A fitted model's guesses (not calculations):

[ML-DD-RSH-CAM] WMg3O6 (R-3), hydrogen at an interstitial site (remark: further charges may be stable): transition level above valence band (0/-1) = 5.66 eV
[ML-r²SCAN+rVV10] C8H10N4O5 (P-1): hole mass = 9.7 m_e
[ML-r2SCAN] amorphous Co58B30W8Ta4 (remark: a learned potential made the glass): formation energy = -0.02 eV/atom
[ML-r²SCAN with hybrid band edges] Sc0.6Mg0.4Te1.3/1L-MoS2 gate stack (remark: a learned potential made the glass; this method failed a lab check): electron barrier = 1.71 eV